In place of calculations or measurements, all entries below give a machine-learned model's estimate of what the named method would yield. Some random noise has been added.

If ML-predicted r2SCAN is used for Sb occupying one Si site at an interface site in the amorphous In0.9P0.1O1.6/Si(001) stack (remark: an idealized interface; a learned potential made the glass), the resulting interfacial segregation energy (energy at the preferred interface site, taking the semiconductor interior as zero) is -1.1 eV.
With ML-predicted HSE06, the association energy (energy released on pairing, with all species neutral) for substitutional Mn on the Zr site and Hf at a site normally held by Zr side by side in monoclinic ZrO2 is about 0.3 eV.
Note on a vacancy decorated with one Se and three Zn on adjacent substitutional sites in silicon (remark: all defects neutral): total binding energy with ML-predicted HSE06 is about 8.2 eV.
In ML-predicted r2SCAN, the bulk-to-interface transfer energy (dopant energy at the best interface site minus that in the semiconductor) associated with vanadium at an interstitial site sitting between the amorphous HfO2 film and the Ge(001) surface (remark: an idealized interface; a learned potential made the glass) is -3.7 eV.
For the pairwise binding energy for Ge with the Pd interstitial sitting right next to a single Cl atom replacing Ge (remark: all defects neutral), the ML-predicted HSE06 value is 1.8 eV.
The ML-predicted HSE06 functional places the defect-defect binding energy for As substituting for Sn paired with an empty O lattice site at nearest-neighbour distance in SnO (P4/nmm) (remark: all defects neutral) at about 0.83 eV.
In ML-predicted HSE06, the binding energy (separated minus paired, all defects neutral) associated with the Te_O substitutional defect in the first coordination shell of Si substituting for O in ZrO2 is 0.5 eV.
